FeSn on CdS(0001) by ML-r2SCAN with HSE06 band edges (remark: this method failed a lab check) → electron barrier height 0.2 eV
copper(I) arsenide (Cu₃As) [Cmcm] by ML-HSE06 → predicted bandgap energy 0.0 eV
(20-1)-oriented CuVO₃ surface [C2/m] by ML-r2SCAN → ionization potential 5.8 eV
HoMn4In [F-43m], (100) surface by ML-r2SCAN → O adsorption energy (r2SCAN) -2.5 eV